Estimates, from a fitted model

Columns: ML-estimated characteristic Debye temperature [kelvin]; ML-estimated atomic volume [Å³]; ML-estimated melting point [kelvins]; ML-estimated thermal conductivity k [W/(m K)]
Mo5SiGe2 500 14.65 2200 12.5
CsTlCe2Se4 160 33.1 1500 0.80
ScCa2Si3 [Fddd] 450 21.8 1600 11.4
EuLi2Si0.2Ge1.8 280 20.0 1200 4.05
CaZnCd2GeSb4 200 27.5 910 1.08
TaSe1.5S0.5 200 21.3 1500 7.0
B2PW5 410 12.26 2600 22.5
BaSGe3 260 24.5 1100 3.72